Estimates from a network trained on simulations for possibly hypothetical materials (not calculations):

ML-r2SCAN+rVV10 with HSE06 band edges run on interface between Sn(100) and orthorhombic perovskite-structured SrHfO3(001) finished: φ_Bn = 1.86 eV
ML-r2SCAN+rVV10 with HSE06 band edges run on interface between Mo(110) and K2NiF4-structured Sr2TiO4(001) finished: φ_Bn = -0.08 eV
ML-r2SCAN+rVV10 with HSE06 band edges run on interface between Pt3Sn(111) and lithium niobate-structured LiTaO3(10−10) finished: φ_Bn = 1.96 eV
ML-r2SCAN+rVV10 with HSE06 band edges run on interface between Cd(0001) and HfO2(100) (polar orthorhombic hafnia type) finished: φ_Bn = 1.40 eV
ML-r2SCAN+rVV10 with HSE06 band edges run on interface between Pt(001) and rock salt-structured BaO(110) finished: φ_Bn = 1.31 eV
ML-r2SCAN+rVV10 with HSE06 band edges run on interface between Cu3Au(111) and HfO2(−111) (baddeleyite type) finished: φ_Bn = 2.10 eV
ML-r2SCAN+rVV10 with HSE06 band edges run on Ta(110) on LiGaO2(010) (β-NaFeO2 structure) finished: φ_Bn = 0.88 eV
ML-r2SCAN+rVV10 with HSE06 band edges run on interface between Pt(111) and litharge-structured SnO(001) finished: φ_Bn = -0.06 eV
ML-r2SCAN+rVV10 with HSE06 band edges run on interface between Re(0001) and In2O3(110) (bixbyite type) finished: φ_Bn = -0.33 eV
ML-r2SCAN+rVV10 with HSE06 band edges run on interface between Ag(001) and rutile-structured MgF2(101) finished: φ_Bn = 2.90 eV
ML-r2SCAN+rVV10 with HSE06 band edges run on RuAl(110) on CdF2(111) (fluorite structure) finished: φ_Bn = 0.30 eV
ML-r2SCAN+rVV10 with HSE06 band edges run on interface between Ni(001) and orthorhombic perovskite-structured YAlO3(001) finished: φ_Bn = 3.47 eV
ML-r2SCAN+rVV10 with HSE06 band edges run on interface between Tl(0001) and rock salt-structured CaO(110) finished: φ_Bn = 2.03 eV
ML-r2SCAN+rVV10 with HSE06 band edges run on Na(110) on CaWO4(001) (scheelite structure) finished: φ_Bn = 0.43 eV
ML-r2SCAN+rVV10 with HSE06 band edges run on interface between TiAl(101) and shcherbinaite-structured V2O5(001) finished: φ_Bn = 0.33 eV
ML-r2SCAN+rVV10 with HSE06 band edges run on interface between V(110) and monoclinic tungsten trioxide-structured WO3(010) finished: φ_Bn = -0.13 eV
ML-r2SCAN+rVV10 with HSE06 band edges run on CoAl(110) on Nb2O5(100) (B-type pentoxide structure) finished: φ_Bn = 0.49 eV
ML-r2SCAN+rVV10 with HSE06 band edges run on interface between Pb(111) and matlockite-structured LaOCl(001) finished: φ_Bn = 1.47 eV
ML-r2SCAN+rVV10 with HSE06 band edges run on interface between Sn(100) and orthorhombic perovskite-structured LaInO3(001) finished: φ_Bn = 1.35 eV
ML-r2SCAN+rVV10 with HSE06 band edges run on Cu(001) on Ga2O3(11−20) (corundum structure) finished: φ_Bn = 0.77 eV
ML-r2SCAN+rVV10 with HSE06 band edges run on interface between CuPd(110) and matlockite-structured LaOCl(001) finished: φ_Bn = 1.97 eV
ML-r2SCAN+rVV10 with HSE06 band edges run on interface between Zr(0001) and rock salt-structured SrO(110) finished: φ_Bn = 0.62 eV
ML-r2SCAN+rVV10 with HSE06 band edges run on interface between Rh(111) and rutile-structured MgF2(101) finished: φ_Bn = 3.70 eV
ML-r2SCAN+rVV10 with HSE06 band edges run on interface between Pt3Sn(111) and orthorhombic perovskite-structured CaTiO3(001) finished: φ_Bn = 0.63 eV
ML-r2SCAN+rVV10 with HSE06 band edges run on interface between Au(111) and litharge-structured SnO(001) finished: φ_Bn = -0.30 eV
ML-r2SCAN+rVV10 with HSE06 band edges run on Co(0001) on SrF2(111) (fluorite structure) finished: φ_Bn = 3.45 eV
ML-r2SCAN+rVV10 with HSE06 band edges run on interface between In(101) and Al2O3(100) (β-gallia type) finished: φ_Bn = 2.43 eV
ML-r2SCAN+rVV10 with HSE06 band edges run on interface between Re(0001) and rock salt-structured NaF(001) finished: φ_Bn = 4.17 eV
ML-r2SCAN+rVV10 with HSE06 band edges run on interface between Co(0001) and Ga2O3(100) (β-gallia type) finished: φ_Bn = 0.54 eV
ML-r2SCAN+rVV10 with HSE06 band edges run on W(110) on LiGaO2(010) (β-NaFeO2 structure) finished: φ_Bn = 1.05 eV
ML-r2SCAN+rVV10 with HSE06 band edges run on Pd(111) on ZnF2(110) (rutile structure) finished: φ_Bn = 1.90 eV
ML-r2SCAN+rVV10 with HSE06 band edges run on interface between CoAl(110) and Zr-ended orthorhombic perovskite-structured SrZrO3(010) finished: φ_Bn = 1.98 eV